Estimated by a model fitted to DFT

With ML-predicted r²SCAN+rVV10, we obtain for a film of MoB₂(101̄1) [R3̄m] on MoTe₂(0001) [P6₃/mmc] (remark: this method failed a lab check: work of separation) a work of separation of 1.38 J/m².

Calculations on a film of CuGaSe₂(110) [I4̄2d] on Bi₂S₃(100) [Pnma] with ML-predicted r²SCAN+rVV10 yield a work of separation of 0.39 J/m².

With ML-predicted r²SCAN+rVV10, we obtain for a film of Cr₂AlC(0001) [P6₃/mmc] on Pd₂Ge(112̄1) [P6̄2m] a work of separation of 4 J/m².

With ML-predicted r²SCAN+rVV10, we obtain for a film of Zr₃Ge(100) [P4₂/n] on Th(100) [Fm3̄m] a work of separation of 2.57 J/m².